Estimated by a model fitted to DFT

Formula & Functional & Remark & Work of separation [J/m²] \\
\hline
Fm-3m KBr(110) on Pn-3m SiC2N4(100) & estimated r2SCAN+rVV10 & - & 0.67 \\
ScNi$_{2}$(110) [Fd$\bar{3}$m] grown on Ge(110) [Fd$\bar{3}$m] & estimated r2SCAN+rVV10 & this method failed a lab check: work of separation & 3.33 \\
Pb(110) [Fm$\bar{3}$m] grown on InOF(101) [Fddd] & estimated r2SCAN+rVV10 & this method failed a lab check: work of separation & 0.74 \\
PtSi(011) [Pnma] grown on TbAs(100) [Fm$\bar{3}$m] & estimated r2SCAN+rVV10 & - & 1.47 \\
P63/mmc Ti3Al(0001) on P63/mmc Pm(0001) & estimated r2SCAN+rVV10 & - & 2.82 \\
Fm-3m Au(111) on Fm-3m CaS(100) & estimated r2SCAN+rVV10 & this method failed a lab check: work of separation & 0.8 \\
HfIr$_{3}$(100) [Pm$\bar{3}$m] grown on TbHg(100) [Pm$\bar{3}$m] & estimated r2SCAN+rVV10 & - & 4.46 \\
PdSb$_{2}$(100) [Pa$\bar{3}$] grown on RuO$_{2}$(110) [P4$_{2}$/mnm] & estimated r2SCAN+rVV10 & - & 1.59 \\